Surrogate-model predictions

Compound, Space group, System, Method, Result
4H-SiC, -, +3 state of In interstitial, ML-estimated HSE06, energy barrier for diffusion (excluding formation) 2.23 eV
monoclinic HfO2, P21/c, single Cd atom replacing Hf and substitutional W on the Hf site side by side, surrogate HSE06, reaction energy gain for Cd_Hf(-2) + W_Hf(+2) → Cd_Hf–W_Hf(0) 1.21 eV